Machine-learning estimates, not calculations

trinickel phosphide (110)/YPo(100); ML-estimated r2SCAN+rVV10; work of separation 1.9 J/m²
Fm-3m Ir(100) on I-42d CuBSe2(101); ML-estimated r2SCAN+rVV10 (remark: this method failed a lab check: work of separation); work of separation 2.69 J/m²
niobium arsenide (103)/molybdenum phosphide (0001); ML-estimated r2SCAN+rVV10; work of separation 3.85 J/m²
Nb₃B₂(111)/copper germanide (100); ML-estimated r2SCAN+rVV10; work of separation 3.8 J/m²
Pd₅B₂(100)/Hf₃Si₂(110); ML-estimated r2SCAN+rVV10; work of separation 4.19 J/m²
YCu₅(0001)/tetragonal molybdenum dioxide (101); ML-estimated r2SCAN+rVV10; work of separation 2.62 J/m²
P63/mcm Ti5Si3(10-10) on Fd-3m LuIr2(100); ML-estimated r2SCAN+rVV10; work of separation 4.47 J/m²
cadmium diphosphide (010)/silica(110) [I4̄2d]; ML-estimated r2SCAN+rVV10; work of separation 1.17 J/m²
P63/mmc Cr2AlC(0001) on Fm-3m YSb(100); ML-estimated r2SCAN+rVV10; work of separation 2.66 J/m²
tin(101)/SrGa₂Te₄(010); ML-estimated r2SCAN+rVV10 (remark: this method failed a lab check: work of separation); work of separation 0.46 J/m²
YPd₃(100)/InGaP₂(100) [zincblende (110)]; ML-estimated r2SCAN+rVV10 (remark: this method failed a lab check: work of separation); work of separation 2.56 J/m²
zirconium(0001)/rutile-structured iridium oxide (110); ML-estimated r2SCAN+rVV10 (remark: this method has passed no lab check, and failed one on pairs that react); work of separation 6.06 J/m²